Surrogate-model predictions

Calculations on the vacancy-Si pair (V_O–Si_O) in monoclinic ZrO2 with estimated HSE06 (remark: shallow levels aren't counted) yield a (1−/2−) charge transition level above the VBM of 4.76 eV.
With ML-HSE06, we obtain for the P-F pair (P_Si–F_Si) in 4H-SiC (remark: shallow levels aren't counted) a (3+/2+) charge transition level above the VBM of 0.08 eV.
With ML-HSE06, we obtain for Hf on Si's site next to a vacancy of Si in β-Si3N4 (P63/m) (remark: shallow levels aren't counted) a (3−/4−) charge transition level above the VBM of 3.27 eV.
With estimated HSE06, we obtain for the O-Sc pair (O_i–Sc_Si) in HfSiO4 (I4_1/amd, no. 141) (remark: shallow levels aren't counted) a (2+/1+) charge transition level above the VBM of 0.21 eV.
With ML-predicted HSE06, we obtain for the Mn-C pair (Mn_i–C_Cd) in zinc-blende CdTe (remark: shallow levels aren't counted) a (3+/1+) charge transition level above the VBM of 0.35 eV.
Calculations on the C-As pair (C_N–As_N) in zinc-blende BN with ML-HSE06 (remark: shallow levels aren't counted) yield a (1+/0) charge transition level above the VBM of 1.5 eV.
With estimated HSE06, we obtain for B on Zn's site next to Hf on Zn's site in zinc-blende ZnTe (remark: shallow levels aren't counted) a (3+/1+) charge transition level above the VBM of 1.12 eV.
Calculations on the N-Cd pair (N_O–Cd_Ga) in beta-Ga2O3 with estimated HSE06 (remark: shallow levels aren't counted) yield a (1−/2−) charge transition level above the VBM of 3.09 eV.
With ML-predicted HSE06, we obtain for the Sr-C pair (Sr_Ce–C_O) in ceria (CeO2) (Fm-3m, no. 225) (remark: shallow levels aren't counted) a (2−/3−) charge transition level above the VBM of 3.06 eV.
Calculations on Ag on Si's site next to O on Si's site in diamond cubic Si (Fd-3m) with estimated HSE06 (remark: shallow levels aren't counted) yield a (0/1−) charge transition level above the VBM of 0.83 eV.
With ML-HSE06, we obtain for W on In's site next to Y on Ga's site in InGaZnO4 (P2/m) (an ordered alloy) (remark: shallow levels aren't counted) a (2+/1+) charge transition level above the VBM of 2.62 eV.
With ML-predicted HSE06, we obtain for the Te-La pair (Te_O–La_Hf) in HfO2 (Pca2_1, no. 29) (remark: shallow levels aren't counted) a (1+/1−) charge transition level above the VBM of 2.2 eV.
Calculations on the Cr-F pair (Cr_i–F_O) in wurtzite BeO with ML-estimated HSE06 (remark: shallow levels aren't counted) yield a (2+/1+) charge transition level above the VBM of 4.58 eV.
Calculations on the Sn-B pair (Sn_Sc–B_Sc) in cubic Sc2O3 (Ia-3, no. 206) with ML-HSE06 (remark: shallow levels aren't counted) yield a (1−/2−) charge transition level above the VBM of 5.48 eV.
With ML-predicted HSE06, we obtain for the Te-P pair (Te_O–P_In) in cubic In2O3 (remark: shallow levels aren't counted) a (2+/0) charge transition level above the VBM of 2.38 eV.
With surrogate HSE06, we obtain for the Fe-Cl pair (Fe_i–Cl_O) in ZrSiO4 (I4_1/amd, no. 141) (remark: shallow levels aren't counted) a (1+/1−) charge transition level above the VBM of 5.51 eV.